ML-r2SCAN predicts that a neutral N vacancy in YTh2Tc2N2 [P63/mmc] (N-rich) has a defect formation energy of 3.77 eV.

ML-r2SCAN predicts that Mg5TeS4 [P-1, no. 2] has an electronic permittivity by r2SCAN of 5.46.

ML-r2SCAN gives Ba3ZnRu2O9 [P-3m1] a predicted band gap of 1.24 eV.

ML-r2SCAN gives Sr9Y3In4Fe2 [P-3m1] a shear modulus of 16.5 GPa.